# Properties predicted by machine learning for possibly hypothetical materials (not calculations)

Crystal & Symmetry & Case & Theory & Remark & Result \\
\hline
rhombohedral SrAuSnF7 & R-3m & - & ML-r2SCAN & - & static permittivity 6.7 \\
tetragonal La2Zn (100) & I4_1/amd & - & ML-r2SCAN & - & work function 2.88 eV \\
cubic Y4RhCd & F-43m & - & ML-r²SCAN, from the Fermi surface & - & mean plasma frequency 1.37 eV \\
orthorhombic Sc2MoN4 & Imma & - & ML-r²SCAN and HSE06 & - & electronic permittivity 8.9 \\
W in Al at 400 K & - & - & ML-r2SCAN & - & free energy of segregation to grain boundaries -0.37 eV \\
tetragonal NaAcS2 & I4_1/amd & - & ML-r2SCAN & - & predicted band gap 3.07 eV \\
ScNi2RuC & I4/mcm & - & ML-PBEsol & - & bulk modulus 216 GPa \\
Ba2RuAgN & P4/mmm & (100) surface & an ML model of the study of adsorption in HSE06 (starting from r²SCAN's structures) & - & adsorption energy of O by HSE06 -1.08 eV \\
tetragonal Fe2IrBe & P4/nmm & - & ML-r2SCAN & - & plasma frequency 4.75 eV \\
YCu2 on β-Ga2O3(001) & - & - & ML-r²SCAN with HSE06 band edges & this method failed a lab check & electron barrier -0.04 eV \\
amorphous 57ZnO-23WO3-14SiO2-6MgO (mol%) & - & - & ML-r2SCAN & a learned potential made the glass & static dielectric constant 10.9 \\
NbFeSb (100) deposited on BaSnO3 (100) & - & - & ML-r²SCAN+rVV10 with HSE06 band edges & - & valence offset (film less substrate) 2.34 eV \\
triclinic Y36W5MoO72 & P-1 & - & ML-r2SCAN & - & energy of formation -3.60 eV per atom \\
triclinic MgAgZn3 & P-1 & - & ML-r2SCAN & - & plasma frequency 6.39 eV \\
Ru3Si/Al2O3 interface & - & - & ML-r2SCAN & a learned potential made the glass & unrelaxed work of separation 1.41 J/m² \\
Sc2VRe6O27 & P-1 & - & ML-r²SCAN+U+rVV10 & - & bulk modulus 22.9 GPa \\
Ba3Mg3In2GaCu3Se12 & P-1 & - & ML-r2SCAN & - & mean lattice thermal conductivity with one isotope of each element at 300 K by the Boltzmann equation in r2SCAN 0.75 W/(m K) \\
monoclinic KRhP2O7 & P2_1/c & K_Rh center, in the growth that favours it most & ML-r²SCAN with HSE06 band edges & further charges may be stable & formation energy with Fermi level in mid gap 2.55 eV \\
Tl in Cu at 850 K & - & - & ML-r2SCAN & - & free energy of segregation to grain boundaries -0.72 eV \\
MoP (10-11)/Ca3GeO (121) Schottky contact & - & - & ML-r²SCAN+rVV10 with HSE06 band edges & this method failed a lab check & electron barrier 0.80 eV \\
Ta2Se/MoSe2 monolayer junction & - & - & ML-r²SCAN+rVV10 & - & unrelaxed work of separation 0.35 J/m² \\
AlAs & P63mc & (20-23) surface & ML-r2SCAN & - & ionization potential 5.58 eV \\
monoclinic Cs6Br5Cl & C2/m & - & ML-r2SCAN & - & shear modulus 5.5 GPa \\
NiF2 (100) with a Hf (10-10) overlayer & - & - & ML-r²SCAN+rVV10 & this method failed a lab check & work of separation 2.74 J/m² \\